Ca₂VRhO₆ [P2₁/c] was studied in ML-PBEsol+U, where its ε_ionic equals 44.
MnGa₂TeO₈ [Cmmm] was studied in ML-r2SCAN+U and HSE06, where its ε_ionic equals 11.
Within ML-r2SCAN+U and HSE06, Sr₄ScCu₂F₁₅ [C2] is found to have an ε_ionic of 8.
Within ML-r2SCAN meta-GGA, Ca₃PN [P4/mbm] is found to have an ε_ionic of 28.
Within ML-r2SCAN and r2SCAN+rVV10, beryllium azide [P2₁/c] is found to have an ε_ionic of 1.3.
Within ML-r2SCAN+U and HSE06, CoSb₂O₄ [I4₁/amd] is found to have an ε_ionic of 7.
Within ML-r2SCAN+U and HSE06, FeVO₃ [R3̄] is found to have an ε_ionic of 16.
Within ML-r2SCAN meta-GGA, Ba₂Sn₃O₈ [P6₃mc] is found to have an ε_ionic of 6.
Within ML-r2SCAN meta-GGA, LaYSc₂O₆ [Pmc2₁] is found to have an ε_ionic of 23.
Within ML-r2SCAN and r2SCAN+rVV10, CsSi₃P₂ [Cmc2₁] is found to have an ε_ionic of 2.2.
NaSrIrH₆ [F4̄3m] was studied in ML-r2SCAN meta-GGA, where its ε_ionic equals 5.
Within ML-r2SCAN meta-GGA, Ba₂Ca₂MgMoN₆ [P1̄] is found to have an ε_ionic of 12.